an Er4Os7Ge6(111) slab in Im-3m, #229 was studied in an ML model of the study of adsorption in HSE06 (starting from r2SCAN+rVV10's structures), where its E_ads(S) from HSE06 equals -2.6 eV.
The (106) surface of RhRu2Ge2C in P4/mmm was studied in ML-RPBE, where its OH adsorption energy using the revised PBE functional of Hammer, Hansen and Nørskov equals -0.1 eV.